Estimates, from a fitted model

For each compound: ML-estimated bandgap [electron-volts]; ML-estimated mean atomic volume [Å³]; ML-estimated melting point [K]; ML-estimated coefficient of thermal conductivity [W/(m K)]; ML-estimated bulk modulus K [GPa]
Al₄Se₃S₄ is 3.03, 23.0, 1268, 2.8, 32.3
Zn₁.₇Cd₁.₃P₂ is 1.02, 19.85, 1181, 2.2, 69
Cs₂PdN₂ is 1.29, 26.3, 854, 1.7, 25.0
K₄SiHgMoS₈ is 2.24, 26.4, 938, 0.70, 20.3
Cr₁.₄Ru₀.₆O₃ is 1.45, 10.01, 2029, 9, 195
Pr4Ta2Zn5Ir2O20 is 2.07, 12.44, 1684, 1.5, 147
Fe₀.₁Cu₀.₉O is 1.59, 10.76, 1278, 3.9, 146
CeV₀.₉₅As₀.₀₅O₄ is 1.91, 14.61, 1980, 3.2, 120
CrPb₂SBr₅ is 1.62, 27.8, 794, 0.45, 25.8
FCl is 3.67, 20.0, 176, 1.8, 7.7
Li0.2Zn0.4Ge1.6Ga0.8N3 is 3.20, 11.95, 1688, 13, 155
HfSe₀.₅S₂.₅ is 1.87, 20.8, 1518, 3.7, 46.9
K₂PtI₅.₈₅Cl₀.₁₅ is 1.35, 37.8, 712, 0.60, 15.0
LaTiNb0.95Ta0.05O6 is 3.59, 13.00, 1966, 2.1, 126
Ba₂NiO₃ is 1.91, 17.23, 1848, 1.9, 83
CaNa₂SnS₄ is 3.01, 23.3, 1237, 1.6, 30.9